Machine-learning estimates, not calculations

1. rutile TiO2, Te_O-Be_i pair: estimated HSE06 (remark: shallow levels aren't counted) +2/+1 level relative to the VBM 3.16 eV
2. GeO2 (space group P42/mnm), -1 state of interstitial P atoms, rutile: ML-estimated r2SCAN activation energy for migration 1.56 eV
3. cubic InP (space group F-43m), first-neighbour pair formed by substitutional W on the In site and substitutional Te on the P site: ML-predicted HSE06 binding energy evaluated at the valence band's top -1.1 eV
4. diamond cubic Si, complex of substitutional Ti on the Si site and one H atom in place of a host Si atom at nearest-neighbour separation: ML-estimated HSE06 binding energy (positive if they attract) (between neutral defects) 0.88 eV
5. wurtzite AlN, Sc substituting for Al and Zr occupying one Al site side by side: ML-estimated HSE06 binding energy, neutral complex from neutral partners 0.35 eV
6. monoclinic HfO2, P on O's site next to interstitial H: ML-predicted HSE06 pair binding energy for a Fermi level at the conduction band's bottom 0.13 eV
7. SiC (space group F-43m), Ru migration by the vacancy mechanism, 3C, on Si's site, paired with a vacancy of Si, charge 0: ML-HSE06 migration enthalpy 5.12 eV
8. CaF2 (space group Fm-3m), nearest-neighbour configuration of a single C atom replacing Ca and Si substituting for Ca: ML-estimated HSE06 (remark: shallow levels aren't counted) ε(-3/-4) − E_V 8.26 eV
9. B1 MgO, nearest-neighbour configuration of the H_i defect and a single Se atom replacing O: ML-HSE06 binding energy (positive if they attract) (Fermi level at mid-gap) 0.48 eV
10. ZnSe (space group F-43m), -1 state of In on the Zn site paired with a Zn vacancy, zinc-blende: ML-predicted HSE06 migration enthalpy 1.56 eV
11. monoclinic ZrO2, substitutional Cl on the O site next to the Nb_Zr substitutional defect: estimated HSE06 binding energy, neutral complex from neutral partners 1.07 eV
12. sapphire (Al2O3), 1NN complex of substitutional Mo on the Al site with the Si-on-Al substitution: ML-predicted HSE06 pair binding energy for a Fermi level at the valence band's top -1.19 eV
13. C (space group Fd-3m), vacancy of C next to interstitial Cl: ML-HSE06 binding energy associated with v_C(-1) + Cl_i(-1) → v_C–Cl_i(-2) 6.95 eV
14. wurtzite ZnO (space group P63mc), Ge_Zn-Si_O complex: surrogate HSE06 pair binding energy (Ge_Zn(+2) + Si_O(+2) → Ge_Zn–Si_O(+4)) -0.94 eV
15. β-Ga2O3 (space group C2/m), Cu_Ga-C_i complex: ML-estimated HSE06 (remark: shallow levels aren't counted) transition level above valence band (+3/+2) 0.28 eV
16. La2O3 (space group P-3m1), vacancy-mediated Cl_O (V_O partner) carrying total charge -1, hexagonal: ML-estimated HSE06 migration barrier 2.83 eV
17. BeO (space group P63mc), diffusing Pt interstitials carrying total charge 0, wurtzite: ML-HSE06 migration barrier 1.1 eV
18. wurtzite GaN, nearest-neighbour configuration of a single As atom replacing Ga and a single C atom replacing Ga: estimated HSE06 binding energy with pair and constituents neutral 1.33 eV
19. ZnTe (space group F-43m), -1 state of vacancy-mediated La_Zn (V_Zn partner), zinc-blende: ML-estimated r2SCAN rate-limiting migration barrier 1.65 eV
20. β-Si3N4 (space group P63/m), Se atom occupying a N site paired with the N vacancy: surrogate HSE06 (remark: shallow levels aren't counted) position of the +1/0 level above the VBM 2.11 eV
21. Y3Al5O12, interstitially diffusing W, q = +2, garnet: surrogate HSE06 migration barrier 1.49 eV
22. bixbyite In2O3, 1NN complex of a single O vacancy with the Re_In substitutional defect: estimated HSE06 (remark: shallow levels aren't counted) ε(+5/+4) above the valence band maximum 1.42 eV
23. rutile SnO2 (space group P42/mnm), nearest-neighbour configuration of one Zn atom in place of a host Sn atom and Mo on the Sn sublattice: ML-estimated HSE06 fixed-charge binding energy (q = 0) 2.22 eV
24. germanium, Mg_Ge-V_Ge complex: ML-HSE06 (remark: shallow levels aren't counted) transition level above valence band (0/-1) 0.05 eV